Approximate values from a learned model for materials that may not exist (not calculations).

crystal, symmetry, case, functional, remark, transition level ε(+/0) measured from the VBM [eV]
MoTe2, P63/mmc, F on Te's site, ML-r2SCAN+rVV10 with HSE06 band edges, further charges may be stable, 0.57
BeHfF6, Cmme, vacant fluorine site (Va_F), ML-DD-RSH-CAM, further charges may be stable, 8.97
SrS, Fm-3m, fluorine substitutional on sulfur (F_S), ML-DD-RSH-CAM, further charges may be stable, 4.05
AuScS2, Pnma, scandium self-interstitial (Sc_i), ML-r2SCAN with HSE06 band edges, further charges may be stable, 2.08
BiIn2GaS6, P2_1/m, nickel substitutional on gallium (Ni_Ga), ML-HSE06, further charges may be stable, 0.04
La2Hf2O7, Fd-3m, zirconium substitutional on lanthanum (Zr_La), ML-r2SCAN with HSE06 band edges, further charges may be stable, 4.85
AgCuCdSiTe4, I-4, aluminum substitutional on silicon (Al_Si), ML-r2SCAN+rVV10 with HSE06 band edges, further charges may be stable, 0.01
BPN3H9, P2_1/c, boron self-interstitial (B_i), ML-DD-RSH-CAM, further charges may be stable, 5.47
LiSbS3, R-3, antimony on the lithium site (Sb_Li), ML-r2SCAN+rVV10 with HSE06 band edges, further charges may be stable, 1.70
MgWO4, P2/c, Fe on Mg's site, ML-r2SCAN with HSE06 band edges, further charges may be stable, 3.11
BiOCl, P4/nmm, fluorine substitutional on oxygen (F_O), ML-HSE06, further charges may be stable, 3.59
MgSnAs2, I-42d, Co on Mg's site, ML-HSE06, further charges may be stable, 0.01
Cs7HoIn2SiS10, P212121, Cs vacancy, ML-HSE06, further charges may be stable; 4f levels left out, 0.44
PrOBr, P4/nmm, chlorine substitutional on oxygen (Cl_O), ML-r2SCAN+rVV10 with HSE06 band edges, further charges may be stable; 4f levels left out, 5.21
NaAgSiF6, I4/m, interstitial Si, ML-HSE06, further charges may be stable, 3.17
ordered Hf0.75Ti0.25O2, I-42m, chlorine substitutional on oxygen (Cl_O), ML-HSE06, further charges may be stable, 4.23
CsCdP3O9, Pnma, Cd on Cs's site, ML-HSE06, further charges may be stable, 3.82
PdTa2O7, P21212, interstitial O, ML-HSE06, further charges may be stable, 1.15
MgB9N, R-3m, phosphorus substitutional on nitrogen (P_N), ML-HSE06, further charges may be stable, 0.21
Ba2Mg3F10, C2/m, oxygen substitutional on fluorine (O_F), ML-r2SCAN with HSE06 band edges, further charges may be stable, 1.75
PtSeO5, P2_1/c, vacant oxygen site (Va_O), ML-DD-RSH-CAM, further charges may be stable, 1.11
Ra2In2O5, C2/m, praseodymium substitutional on radium (Pr_Ra), ML-r2SCAN with HSE06 band edges, further charges may be stable; 4f levels left out, 2.52
K4RbPa2TiF17, P-1, fluorine self-interstitial (F_i), ML-HSE06, further charges may be stable, 0.35
Ga2O3, C2/m, Ce on Ga's site, ML-r2SCAN with HSE06 band edges, further charges may be stable, 3.25
Cu2ZnGeTe3Se, Cm, ytterbium substitutional on zinc (Yb_Zn), ML-HSE06, further charges may be stable, 0.11
K4SnO4, P-1, Nb on Sn's site, ML-DD-RSH-CAM, further charges may be stable, 5.68
ZnBeSe2, Pna2_1, beryllium self-interstitial (Be_i), ML-DD-RSH-CAM, further charges may be stable, 2.79
ordered In0.75Al0.25P, I-42m, indium self-interstitial (In_i), ML-DD-RSH-CAM, further charges may be stable, 2.06
BaSi9Se4, C2, fluorine substitutional on selenium (F_Se), ML-DD-RSH-CAM, further charges may be stable, 1.03
RbZrF5, Cmce, scandium substitutional on zirconium (Sc_Zr), ML-r2SCAN with HSE06 band edges, further charges may be stable, 1.20
TmAgTe2, P2_12_12_1, silver self-interstitial (Ag_i), ML-r2SCAN with HSE06 band edges, further charges may be stable; 4f levels left out, 1.43
BaCaP4O12, P2_1/c, vacant oxygen site (Va_O), ML-DD-RSH-CAM, further charges may be stable, 4.52